Estimates, from a fitted model

# ML-estimated thermal conductivity k [W/(m K)]; ML-estimated melting point [kelvin]; ML-estimated formation enthalpy [eV/atom]; ML-estimated volume per atom [Å³]; ML-estimated incompressibility [GPa]
BaSc1.95Cr0.05O4 | 3.04 2276 -3.68 13.9 130
As2Cr | 6.4 1324 -0.22 16.1 120
YAsSe4 | 1.56 1093 -0.89 26 39
Te3Se4Cl | 0.84 579 -0.09 29 22
Nd2NbInO7 | 1.15 2056 -3.15 13.4 150
YbNdO3 | 3.22 2591 -3.75 14.1 150
BaIn2GeSe6 | 0.54 1162 -0.95 28 34
Ni2SrBaGe2 | 3.77 1255 -0.54 24 52